Neural-network predictions for materials that may not exist (not calculations).

Calculations on a Sb substitutional on C in tP4-B2CO with ML-HSE06 (remark: further charges may be stable) yield a transition level above valence band (0/-1) of 2.8 eV.
With ML-r2SCAN with HSE06 band edges, we obtain for Pd on Ga's site in CuBeGaSe3 (Cm) (remark: further charges may be stable) a transition level above valence band (0/-1) of 0.6 eV.
Calculations on Mn on Pt's site in PtIn6Ge2O9 (Fm-3m) with ML-HSE06 (remark: further charges may be stable) yield a transition level above valence band (0/-1) of 1.3 eV.
Calculations on a Si substitutional on Al in rhombohedral YAl3(BO3)4 (R32) with ML-DD-RSH-CAM (remark: further charges may be stable) yield a transition level above valence band (0/-1) of 8.3 eV.
With ML-r2SCAN+rVV10 with HSE06 band edges, we obtain for Br on S's site in P2S7 (P21/c) (remark: further charges may be stable) a transition level above valence band (0/-1) of 1.8 eV.
With ML-r2SCAN with HSE06 band edges, we obtain for a Dy substitutional on Zr in hexagonal Zr2N2Se (P63/mmc) (remark: further charges may be stable; 4f levels left out) a transition level above valence band (0/-1) of 0.0 eV.
With ML-DD-RSH-CAM, we obtain for Cr on In's site in InAs (F-43m) (remark: further charges may be stable) a transition level above valence band (0/-1) of 0.4 eV.
With ML-HSE06, we obtain for Ga on Ge's site in GeSe2 (Fdd2) (remark: further charges may be stable) a transition level above valence band (0/-1) of 0.6 eV.
Calculations on N on O's site in LaAgOS (P4/nmm) with ML-HSE06 (remark: further charges may be stable) yield a transition level above valence band (0/-1) of 0.4 eV.
With ML-r2SCAN with HSE06 band edges, we obtain for Al on Si's site in RaSiTeO6 (P-6c2) (remark: further charges may be stable) a transition level above valence band (0/-1) of 1.6 eV.
Calculations on Mg on Ga's site in Ga3AlN4 (P-43m) with ML-HSE06 (remark: further charges may be stable) yield a transition level above valence band (0/-1) of 0.4 eV.
Calculations on the As vacancy in orthorhombic Ta2AsS10 (P21212) with ML-r2SCAN+rVV10 with HSE06 band edges (remark: further charges may be stable) yield a transition level above valence band (0/-1) of 1.0 eV.
With ML-r2SCAN with HSE06 band edges, we obtain for O on Sb's site in Ti2Ni2GaSb (I-42d) (remark: further charges may be stable) a transition level above valence band (0/-1) of 0.4 eV.
Calculations on Zn on Ga's site in Mg2GaPN4 (Pmn21) with ML-HSE06 (remark: further charges may be stable) yield a transition level above valence band (0/-1) of 0.5 eV.
Calculations on a N substitutional on O in rhombohedral CaSi(BO3)2 (R-3) with ML-DD-RSH-CAM (remark: further charges may be stable) yield a transition level above valence band (0/-1) of 5.2 eV.
With ML-HSE06, we obtain for a vanadium substitutional on Pr in cubic KPrTe2 (Fd-3m) (remark: further charges may be stable; 4f levels left out) a transition level above valence band (0/-1) of 0.8 eV.
Calculations on Y on La's site in CsNaLaPaO5 (P4/nmm) with ML-r2SCAN with HSE06 band edges (remark: further charges may be stable) yield a transition level above valence band (0/-1) of 4.9 eV.
Calculations on the As vacancy in rhombohedral SiAs (R3m) with ML-HSE06 (remark: further charges may be stable) yield a transition level above valence band (0/-1) of 0.3 eV.
With ML-r2SCAN with HSE06 band edges, we obtain for Cl on O's site in BaMg(CO3)2 (R-3c) (remark: further charges may be stable) a transition level above valence band (0/-1) of 3.7 eV.
With ML-r2SCAN with HSE06 band edges, we obtain for interstitial P in orthorhombic Sr3AlP3 (Pnma) (remark: further charges may be stable) a transition level above valence band (0/-1) of 1.0 eV.
Calculations on N on Se's site in La3CuSnSe7 (P63) with ML-HSE06 (remark: further charges may be stable) yield a transition level above valence band (0/-1) of 0.4 eV.
With ML-r2SCAN with HSE06 band edges, we obtain for a Mn substitutional on Zr in NASICON-type SrZr4(PO4)6 (remark: further charges may be stable) a transition level above valence band (0/-1) of 2.6 eV.
With ML-r2SCAN with HSE06 band edges, we obtain for a C substitutional on O in monoclinic BiV2SbO8 (C2) (remark: further charges may be stable) a transition level above valence band (0/-1) of 2.0 eV.
With ML-DD-RSH-CAM, we obtain for a K substitutional on Ba in cubic BaCaBr2Cl2F8 (Fm-3m) (remark: further charges may be stable) a transition level above valence band (0/-1) of 2.3 eV.